Please note that all values here are machine-learned estimates of the indicated method's results, not actual calculations or measurements. Some random noise has been added.

According to surrogate r2SCAN, the interfacial work of separation for In(101) on aluminium diboride-type ScB2(10-11) with an amount of Cl equivalent to 1/3 ML between them (remark: not checked against measurements) equals 0.38 J/m².
The surrogate r2SCAN+rVV10 number for the relaxed interfacial work of separation of a layer of Sb(0001) on a substrate of C54-type TiSi2(001) with a sheet density of 1.2e15 N atoms per cm² sandwiched between them (remark: this method has passed no lab check, and failed one on pairs that react) is 0.6 J/m2.
Next is the Ir(111)/ruthenium diboride-type RuB2(110) interface with a sheet density of 1.4e15 B atoms per cm² (remark: not checked against measurements), where surrogate r2SCAN puts the relaxed work of separation (cost per unit area of detaching the film, with the impurity on the more favourable face) at 3.23 J/m2.
Estimated relaxed work of separation (cost per unit area of detaching the film, with the impurity on the more favourable face) for Rh(111) on SiO2(111) (α-cristobalite structure) with B at 12.4 atoms per nm² trapped beneath the film (remark: this method failed a lab check: a work of adhesion's change between two substrates) (surrogate r2SCAN+rVV10): 1.66 J/m².
What does surrogate r2SCAN+rVV10 give for the work of adhesion (energy per area to part the interface into relaxed surfaces, leaving the impurity where the energy is lower) of an interface holding 11.2 atoms/nm² of N between Fe(110) and TiN(001) (rock salt structure) (remark: this method has passed no lab check, and failed one on pairs that react)? 1.6 J/m².
Method: surrogate r2SCAN; property: relaxed work of separation (cost per unit area of detaching the film, with the impurity on the more favourable face); structure: the Bi(0001)/calcium hexaboride-type LaB6(111) interface with 6.7e14 atoms/cm² of O (remark: not checked against measurements); value: about 0.11 J/m2.
Applied to the Co(0001)/molybdenum disilicide-type WSi2(001) junction incorporating 13.0 atoms of Mg per square nanometre (remark: this method has passed no lab check, and failed one on pairs that react), surrogate r2SCAN+rVV10 gives the relaxed interfacial work of separation as about 2.13 J/m².
For Ag(111) on TaN-ended ε-Fe2N-type Ta2N(11-21) with 5.9 atoms of H per square nanometre where the two meet (remark: not checked against measurements), the surrogate r2SCAN relaxed work of separation is 1.60 J/m².
The entry for N-ended Ta2N(-12-11) (ε-Fe2N structure) coated with Ni(111), with 2.0e14 atoms/cm² of Cr at the boundary (remark: this method has passed no lab check, and failed one on pairs that react) records the surrogate r2SCAN+rVV10 interfacial work of separation (both surfaces relaxed, impurity retained by the one that binds it more strongly) as 3.7 J/m2.
Surrogate r2SCAN work of separation for Ru(0001) deposited over an amount of B equivalent to 1/4 ML on MgGa2O4(001) (spinel structure) (remark: not checked against measurements): 1.4 J/m².
